| crystal | symmetry | theory | predicted VBM–CBM gap [eV] |
|---|---|---|---|
| BaZn3Pt9 | C2/m | ML-r2SCAN | 0.00 |
| monoclinic Zn3Te2S | Cc, #9 | ML-r2SCAN+rVV10 | 1.84 |
| trigonal ZnBeBa4SbAs3 | P3m1, #156 | ML-r2SCAN | 0.35 |
| Ba10La3Cu8O26 | Amm2 | ML-r2SCAN | 0.00 |
| monoclinic SrYBa2N3 | P21, #4 | ML-r2SCAN | 1.24 |
| Si3GeS4 | Pnma | ML-r2SCAN+rVV10 | 1.07 |
| orthorhombic Y7Si3B10 | Pnma, #62 | ML-r2SCAN | 0.00 |
| monoclinic CoTe5Ca2Bi2Se4 | P2/m, #10 | ML-r2SCAN | 0.00 |